Surrogate-model predictions

compound; theory; remark; W_sep [J/m²]
ZrSi2-type HfGe2(001)/fcc Au(111) stack; surrogate r²SCAN+rVV10; -; 2.2
cubic GeTe(110)/monoclinic As2Se3(010) stack; surrogate r²SCAN+rVV10; -; 0.4
trigonal AgScSe2(10-12)/rhombohedral CaGa2As2(10-14) stack; surrogate r²SCAN+rVV10; -; 1.1
P6/mmm YCu5(10-10) on Im-3m Mo(110); surrogate r²SCAN+rVV10; -; 3.4
fcc Pd(110)/kagome CoSn(10-10) stack; surrogate r²SCAN+rVV10; -; 3.8
cubic ScAl3(111)/cubic BaMoO3(111) stack; surrogate r²SCAN+rVV10; -; 3.3
Be(0001) in contact with Ni2Si(210) (Co2Si type); surrogate r²SCAN+rVV10; this method has passed no lab check, and failed one on pairs that react; 3.8
Sn(100) on GeO2(101) (rutile structure); surrogate r²SCAN+rVV10; this method failed a lab check: a work of adhesion's change between two substrates; 0.9
P4/mmm FePt(100) on P-4m2 Si3Ge(110) [diamond structure (100)]; surrogate r²SCAN+rVV10; this method failed a lab check: work of separation; 3.5
K(110) in contact with BaF2(110) (fluorite type); surrogate r²SCAN+rVV10; this method failed a lab check: a work of adhesion's change between two substrates; 0.4
cubic HfRu(111)/trigonal HfTe2(0001) stack; surrogate r²SCAN+rVV10; -; 1.7
orthorhombic Cu3Sn(100)/B2 HoRh(111) stack; surrogate r²SCAN+rVV10; -; 2.8
Pm-3m SmRh(110) on Fm-3m Pt(111); surrogate r²SCAN+rVV10; -; 3.9
Fm-3m Au(100) on P-3m1 BaMg2Sb2(0001); surrogate r²SCAN+rVV10; this method failed a lab check: work of separation; 1.5
CsCl-type YbIn(111)/orthorhombic GeF2(101) stack; surrogate r²SCAN+rVV10; this method failed a lab check: work of separation; 2.7
Pm-3m Ni3Ge(110) on 4H SiC(11-20); surrogate r²SCAN+rVV10; this method failed a lab check: work of separation; 3.7
MAX-phase V2GaC(0001)/cubic Mo3Ge(100) stack; surrogate r²SCAN+rVV10; -; 4.9
cubic Si(111)/PbFCl-type NdOCl(001) stack; surrogate r²SCAN+rVV10; -; 0.6
Sr(111) in contact with NaTaO3(001) (orthorhombic perovskite type); surrogate r²SCAN+rVV10; this method failed a lab check: a work of adhesion's change between two substrates; 1.1
rhombohedral La2GeI2(0001)/trigonal CaZn2P2(10-11) stack; surrogate r²SCAN+rVV10; -; 0.3
orthorhombic BaSiO3(001)/trigonal SrMg2N2(10-11) stack; surrogate r²SCAN+rVV10; -; 0.7
Im-3m Nb(100) on I4/mmm In(110); surrogate r²SCAN+rVV10; -; 3.1
Ce(111) in contact with CaWO4(001) (scheelite type); surrogate r²SCAN+rVV10; this method failed a lab check: a work of adhesion's change between two substrates; 1.3
C15 YRh2(100)/tetragonal CuBSe2(101) stack; surrogate r²SCAN+rVV10; this method failed a lab check: work of separation; 2.6
cubic YMg(110)/monoclinic PbTi3O7(100) stack; surrogate r²SCAN+rVV10; this method failed a lab check: work of separation; 3
cubic SrS(100)/rhombohedral ZnSnF6(11-20) stack; surrogate r²SCAN+rVV10; -; 0.8
tetragonal BaNb4O6(001)/tetragonal PbClF(001) stack; surrogate r²SCAN+rVV10; this method failed a lab check: work of separation; 0.8
Bi(0001) in contact with SiO2(100) (rutile structure); surrogate r²SCAN+rVV10; this method failed a lab check: a work of adhesion's change between two substrates; 0.3
γ-Bi2MoO6(120)/cubic TlBr(110) stack; surrogate r²SCAN+rVV10; -; 0.4
Pm-3m SrHg(111) on Fm-3m Na2Se(111); surrogate r²SCAN+rVV10; this method failed a lab check: work of separation; 0.4
tetragonal CdAs2(100)/antifluorite Be2C(111) stack; surrogate r²SCAN+rVV10; -; 0.6
orthorhombic TiGe2(010)/cubic InP(111)A stack; surrogate r²SCAN+rVV10; this method failed a lab check: work of separation; 1.6